These calculated values have been blurred a little, so none is exact.

For the Al_Si-Al_Si complex in zirconium silicate (ZrSiO4) (I4_1/amd) (remark: Al_Si–Al_Si(+2) can rearrange into a lower defect; the host may rearrange around Al_Si–Al_Si(+2); the host may rearrange around Al_Si–Al_Si(+1)), approximate DFT-HSE06 gives the trap level Et − Ev (2+/+) as -0.5 eV.
For the trap level Et − Ev (+/0) for the Ge_Zr defect in monoclinic zirconia (P2_1/c), the approximate PBE0 value is 0.82 eV.
Here the trap level Et − Ev (2+/0) for the Cl_Se-H_i complex in zinc blende ZnSe (remark: Cl_Se–H_i(+2) is lower with its parts further apart) is given by approximate DFT-r2SCAN as 0.4 eV.
Evaluating the trap level Et − Ev (3+/+) for the N_O-V_O complex in ordered Hf0.5Zr0.5O2 (Pc, ordered arrangement of the alloy atoms) (remark: a level of N_O–v_O may be missing) with approximate PBE0 gives 2.22 eV.
Approximate DFT-HSE06 puts the trap level Et − Ev (0/−) for the B_Si-O_i complex in 4H-silicon carbide (remark: B_Si–O_i can rearrange into a lower defect) at 1.20 eV.
The short answer is that the approximate DFT-r2SCAN trap level Et − Ev (+/0) for B on Si's site next to N on O's site in Si2N2O (Cmc21) is about -0.08 eV.
Density functional theory with approximate DFT-HSE06 puts the trap level Et − Ev (0/−) for the Al_C defect in diamond (carbon) at about 0.98 eV.
The trap level Et − Ev (−/2−) for the Al_B-B_N complex in hexagonal boron nitride, according to approximate DFT-HSE06, is 4.72 eV.
Here the trap level Et − Ev (0/−) for the Ga_Ti defect in rutile titanium dioxide (remark: sensitive to the host's soft mode) is given by approximate DFT-HSE06 as about 0.16 eV.
For F on O's site next to a vacancy of La in rhombohedral LaAlO3 (R-3c), we find the approximate PBE0 trap level Et − Ev (2+/+) to be -0.33 eV.
The approximate PBE0 trap level Et − Ev (2+/+) for Zn on Y's site in cubic Y2O3 (Ia-3) (remark: the host may rearrange around Zn_Y(+1); the host may rearrange around Zn_Y(+2)) is about 0.8 eV.
Next is the N_P-V_P complex in zinc blende gallium phosphide (F-43m) (remark: N_P–v_P can rearrange into a lower defect), where approximate DFT-r2SCAN puts the trap level Et − Ev (3+/+) at -0.2 eV.
In approximate DFT-r2SCAN, the trap level Et − Ev (2+/0) associated with the O_N-Si_Ga complex in wurtzite gallium nitride (P6_3mc) is 2.17 eV.
In approximate PBE0, the trap level Et − Ev (2−/4−) associated with the Ge_Si-Mg_Si complex in beta-silicon nitride (remark: Ge_Si–Mg_Si(-2) is lower with its parts further apart; Ge_Si–Mg_Si(-4) has rearranged away from the named sites; some electrons of Ge_Si–Mg_Si(-4) may be the host's own; Ge_Si–Mg_Si(-4) may not be converged) is 6.1 eV.
The entry for the Ga_Ge-V_Ge complex in diamond-cubic germanium records the approximate DFT-r2SCAN trap level Et − Ev (−/2−) as about 0.33 eV.
